Read every value below as a machine-learned estimate of what the stated method would give, not as a calculation or measurement. Some random noise has been added.

Surrogate HSE06 | N substituting for O as a nearest neighbour of one Cr atom in an interstitial position in Al2O3 (C2/m) | complex binding energy (sum of the two neutral formation energies minus that of the neutral pair) | 5.1 eV
The short answer is that the surrogate HSE06 neutral-state binding energy for a pair of adjacent defects in zinc-blende ZnS comprising La at a site normally held by Zn and an interstitial F atom is 4.0 eV.
Within surrogate HSE06, the defect-pair binding energy (all species neutral, positive for attraction) for one Be atom in place of a host Y atom with Co at an interstitial site as its nearest neighbour in bixbyite Y2O3 comes to 5.8 eV.
The surrogate HSE06 functional places the defect binding energy (pair and separate parts all uncharged, positive means bound) for a complex of one Ni atom in place of a host Zn atom and the Sc_i defect at nearest-neighbour separation in zinc-blende ZnTe at about 1.9 eV.
The entry for a defect pair in diamond with substitutional Au next to Ca on a host lattice site (remark: all defects neutral) records the surrogate HSE06 pairwise binding energy as about 2.8 eV.
For reference, the surrogate HSE06 binding energy (energy released when two neutral defects form a neutral pair) for the first-neighbour pair formed by an interstitial Nb atom and an interstitial Mo atom in In0.5Ga0.5As, with In and Ga in alternate (001) planes (the real alloy is mostly random) is 2.3 eV.
We report the surrogate HSE06 association energy (energy released on pairing, with all species neutral) for the defect formed when an empty As lattice site captures the vanadium interstitial in zinc-blende AlAs as 2.6 eV.
For reference, the surrogate HSE06 binding energy for ZnTe (F-43m) containing one Zr atom in an interstitial position and the Co interstitial as nearest neighbours (remark: all defects neutral) is 2.0 eV.
The neutral complex binding energy obtained with surrogate HSE06 for the 1NN complex of an extra Pt atom between lattice sites with one Zr atom in place of a host In atom in InGaAs2 (P-4m2) is about 0.7 eV.
For a defect pair in InP with Ta at an interstitial site next to the Bi_In substitutional defect, the pairing energy (isolated neutral defects minus neutral pair, positive if bound) at the surrogate HSE06 level of theory is about 0.9 eV.
Q: What is the surrogate HSE06 binding energy (separated minus paired, all defects neutral) for the In_La substitutional defect immediately neighbouring a single La vacancy in LaAlO3 (R-3c)? A: about -0.5 eV.
Next is Al2O3 (R-3c) containing the Ca_Al substitutional defect and Ag substituting for Al as nearest neighbours, where surrogate HSE06 puts the neutral-state binding energy at about -0.1 eV.
Result for Be substituting for B next to a single Te atom replacing As in zinc-blende BAs, surrogate HSE06 level, defect-pair binding energy (all species neutral, positive for attraction): 2.9 eV.
For the nearest-neighbour pair of the Ta_Hf substitutional defect and the Zr interstitial in polar orthorhombic HfO2, the neutral complex binding energy at the surrogate HSE06 level of theory is 0.7 eV.
Q: What is the surrogate HSE06 neutral-pair binding energy for a pair of adjacent defects in quartz-type GeO2 comprising Bi on the O sublattice and one H atom in place of a host O atom? A: 0.6 eV.
Note that the surrogate HSE06 pair binding energy (energy of the isolated neutral defects minus that of the neutral pair) for Au at a site normally held by Hf directly beside an interstitial Co atom in monoclinic HfO2 is 4.52 eV.
The surrogate HSE06 number for the association energy (energy released on pairing, with all species neutral) of CeO2 containing one Sc atom in an interstitial position and one W atom in an interstitial position as nearest neighbours is about 0.5 eV.
For reference, the surrogate HSE06 binding energy (cost of moving the two defects far apart, all species neutral) for Br at a site normally held by O and a single Hf vacancy side by side in HfO2 (P21/c) is about 7.1 eV.
